Estimates for ideal, clean interfaces

Within ML-estimated r2SCAN+rVV10, 4H SiC (10-10) on rhombohedral Fe2O3 (10-11) is found to have a work of separation per unit area of 2.65 J/m2.